Within ML-r2SCAN+rVV10 with HSE06 band edges, P-3m1 Sb2Te(0001) on P-3m1 BaMg2Bi2(0001) (remark: this method failed a lab check) is found to have an electron barrier of 0.93 eV.
In1 Ni1 Rh1 Zr1 (F-43m, cubic) was studied in ML-r2SCAN, where its estimated band gap equals 0.00 eV.
Within ML-r2SCAN, C3 O1 Sc1 Zr3(100) (Amm2, orthorhombic) is found to have a work function of 2.85 eV.
Within ML-r2SCAN with HSE06 band edges, Fe_Zn in Al1 P1 Se1 Zn1 (R3m, rhombohedral) (remark: further charges may be stable) is found to have a transition level above valence band (+1/0) of 0.57 eV.
a two-layer FeCl2 slab was studied in ML-r2SCAN+rVV10 (remark: this method failed a lab check), where its work of separation equals 0.207 J/m².
Within ML-r2SCAN, Co2 Ge3 Ni1 (Cmmm, orthorhombic) is found to have a bulk modulus of 158 GPa.
Nb2MoBC2 (Cmcm) was studied in ML-r2SCAN, where its energy of formation equals -0.57 eV/atom.
Au2 Fe1 Sc3 (P4/mmm, tetragonal) was studied in ML-r2SCAN, where its plasma frequency equals 4.73 eV.
Within ML-r2SCAN, amorphous Se0.67S0.25As0.08 (remark: a learned potential made the glass) is found to have a static dielectric constant of 7.29.
Within ML-r2SCAN+U+rVV10, Br6 Cr1 Cs2 Na1 (P-3m1, trigonal) (remark: without LO-TO splitting) is found to have a top optical phonon of 269 cm-1.
GaSb0.8125As0.1875/GaSb0.6875As0.3125, coherently strained to (001)-oriented GaAs was studied in ML-HSE06 + spin-orbit coupling (remark: this method failed a lab check), where its hole barrier from the first layer into the second equals 0.12 eV.
a LaGa gate on Al2O3, with 2 interfacial O atoms per nm² was studied in ML-r2SCAN (remark: a learned potential made the glass; this method failed a lab check), where its effective work function equals 3.32 eV.
Be6 Ge2 Si1 (Immm, orthorhombic) was studied in ML-r2SCAN, where its bulk modulus equals 95 GPa.
Cu1 F8 H12 O5 S10 (P1, triclinic) was studied in ML-r2SCAN+rVV10, where its hole mass equals 9.8 m_e.
Within ML-r2SCAN+rVV10, ML HfS2/PdBi2 is found to have a unrelaxed work of separation of 0.41 J/m².
GdB2/SiGe(110) was studied in ML-r2SCAN, where its interface energy equals 0.57 J/m².
Zr3Ti on amorphous HfSiO4 was studied in ML-r2SCAN (remark: a learned potential made the glass; this method failed a lab check), where its effective work function equals 3.93 eV.
Within ML-r2SCAN+rVV10, C16H7CuN9 (P-1, triclinic) is found to have a hole mass of 11.9 m_e.
Sn_In in In1 Lu2 Sb3 (Cc, monoclinic) was studied in ML-HSE06 (remark: further charges may be stable), where its transition level above valence band (+1/0) equals 0.64 eV.
Within ML-r2SCAN+rVV10, B-terminated W2B(001) covered by NiAl(110) (remark: this method failed a lab check) is found to have a work of separation of 3.57 J/m².
Within ML-r2SCAN+rVV10, amorphous Zn0.6In0.24Si0.16O1.28 (remark: a learned potential made the glass) is found to have a Young's modulus of 92 GPa.
amorphous Si0.56Zr0.41B0.03O1.98 was studied in ML-r2SCAN+rVV10 (remark: a learned potential made the glass), where its density equals 3.44 g/cm³.
amorphous Zr0.44La0.31Y0.14Hf0.11O1.77 was studied in ML-r2SCAN+rVV10 (remark: a learned potential made the glass), where its Young's modulus equals 113 GPa.
Within ML-r2SCAN+rVV10, hexagonal Ti2GaC(0001) on hexagonal BN(0001) (remark: this method failed a lab check) is found to have a work of separation of 1.17 J/m².